Predictions of a model fitted to DFT for possibly hypothetical materials (not first-principles results).

At the ML-evGW0 level, Cu₂MgGeSe₄ [I-4, No. 82] shows a predicted band gap of 0.94 eV.
According to ML-HSEsol, Ca₅Pb₂InBr₁₆ [Cm, No. 8] has a predicted band gap of 1.65 eV.
At the ML-HSE06 hybrid DFT level, AgAlZrSe₄ [P4₁22, No. 91] shows a predicted band gap of 1.02 eV.
At the ML-HSE06 hybrid DFT level, TlKNiBr₄ [P2₁/m, No. 11] shows a predicted band gap of 3.61 eV.
At the ML-HSE06 hybrid DFT level, Ba3Ir2O9 [R-3m] shows a predicted band gap of 2.15 eV.
According to ML-HSE06 hybrid DFT, Pr₂Ge₃O₉ [C2, No. 5] (remark: 4f levels left out) has a predicted band gap of 5.10 eV.
According to ML-HSE06 hybrid DFT, Rh₄In₃Bi [Im-3m, No. 229] has a predicted band gap of 0.00 eV.
At the ML-GW (G0W0@r2SCAN) level, MnAsS₃ [C2/m, No. 12] shows a predicted band gap of 2.35 eV.
At the ML-HSE06 hybrid DFT level, Hg(SH)Br [P6₃mc, No. 186] shows a predicted band gap of 2.34 eV.
According to ML-HSE06 hybrid DFT, Ba₃In₄Mo₂W₃N₁₇ [I4₁md, No. 109] has a predicted band gap of 0.26 eV.
At the ML-HSE06 hybrid DFT level, Sr₄InReO₈ [Cmmm, No. 65] shows a predicted band gap of 1.53 eV.
According to ML-HSE06 hybrid DFT, Ba₂TmLuAg₂S₆ [P-1, No. 2] (remark: 4f levels left out) has a predicted band gap of 2.45 eV.
At the ML-HSE06 hybrid DFT level, Pb(HF)₂(AsF₆)₂ [P-1, No. 2] shows a predicted band gap of 7.26 eV.
At the ML-HSE06 hybrid DFT level, Hf2Ru3Sb2 [R3m] shows a predicted band gap of 1.07 eV.
At the ML-HSE06 hybrid DFT level, RbBiO₂ [Pbcm, No. 57] shows a predicted band gap of 3.77 eV.
At the ML-HSE06 hybrid DFT level, Cs₂NiZrTe₄ [R32, No. 155] shows a predicted band gap of 1.02 eV.
According to ML-GW (G0W0@r2SCAN), BAlN2 [P-1] has a predicted band gap of 5.65 eV.
At the ML-HSE06 hybrid DFT level, InPu₂F₆ [I4/mmm, No. 139] shows a predicted band gap of 0.00 eV.
According to ML-HSE06 hybrid DFT, Dy₁₁La₅O₂₄ [P1, No. 1] (remark: 4f levels left out) has a predicted band gap of 5.33 eV.
At the ML-HSE06 hybrid DFT level, Na2Sr3CeO6 [C2/m] shows a predicted band gap of 4.35 eV.
According to ML-HSE06 hybrid DFT, C16H4AgCl4N8 [I41/a] has a predicted band gap of 0.47 eV.
According to ML-HSE06 hybrid DFT, La4Y3MnIn24 [P4/mmm] has a predicted band gap of 0.00 eV.
According to ML-HSE06 hybrid DFT, ScAlSiSe [P2₁, No. 4] has a predicted band gap of 0.11 eV.
According to ML-GW (G0W0@r2SCAN), Sr₃HfMgZnS₇ [P-1, No. 2] has a predicted band gap of 3.23 eV.